Learned estimates of DFT results for possibly hypothetical materials

orthorhombic Li3AgSe2 (space group Ibam), neutral missing Se atom, Se-rich
functional: ML-r2SCAN
E_f: 3.2 eV

cubic CdS(100) on top of orthorhombic perovskite SrRuO3(100)
functional: ML-r²SCAN+rVV10
remark: this method failed a lab check
interface separation energy: 1.2 J/m^2